Approximate values from a learned model for known or invented materials

crystal  functional  remark  interfacial work of separation [J/m^2]
Si2N2O(110) covered by BeO(0001)A  ML-r²SCAN+rVV10  this method failed a lab check  2.47
hexagonal MoTe2(0001) covered by ZrGe(001)  ML-r²SCAN+rVV10  this method failed a lab check  0.68
I4/mmm Cs2HgO2(001) on Fm-3m Au(111)  ML-r²SCAN+rVV10  this method failed a lab check  0.47
AlNbO4(001) covered by GeSe(100), lattice match 2  ML-r²SCAN+rVV10  this method failed a lab check  0.33
I4/mcm CuAl2(110) on Pm-3m SrTiO3(100), fit 2  ML-r²SCAN+rVV10  this method failed a lab check  1.77
hexagonal La(0001) covered by MgCN2(01-12)  ML-r²SCAN+rVV10  this method failed a lab check  1.14
AgGaS2(101) covered by VNi3(001)  ML-r²SCAN+rVV10  this method failed a lab check  2.55
BaMoO4(001) covered by NiAs(10-11)  ML-r²SCAN+rVV10  this method failed a lab check  0.76
CuInS2(110) covered by NaI(100), lattice match 2  ML-r²SCAN+rVV10  this method failed a lab check  0.30
Fd-3m PrMg2(100) on Pnnm CuSe2(001), fit 3  ML-r²SCAN+rVV10  this method failed a lab check  3.57
Fm-3m Au(111) on Fm-3m Na2S(111)  ML-r²SCAN+rVV10  this method failed a lab check  0.57
GaAs(111)B covered by ZnO(10-10), lattice match 2  ML-r²SCAN+rVV10  this method failed a lab check  1.47
Cs2HgO2(001) covered by Ir3Si4(100)  ML-r²SCAN+rVV10  this method failed a lab check  0.59
P-3m1 Ge2As2Te5(0001) on P-62m CaP(10-10)  ML-r²SCAN+rVV10  this method failed a lab check  0.78
Pm-3n Nb3Te(100) on C2/m Al2O3(100)  ML-r²SCAN+rVV10  this method failed a lab check  0.94
PrOI(001) covered by BaSe(100)  ML-r²SCAN+rVV10  this method failed a lab check  0.27